Machine-learning estimates, not calculations

Q: What does ML-predicted r2SCAN+rVV10 give for fcc Au(110) on orthorhombic Si2CN4(100) (remark: this method failed a lab check: work of separation)?
A: The ideal work of separation is 1.05 J/m^2.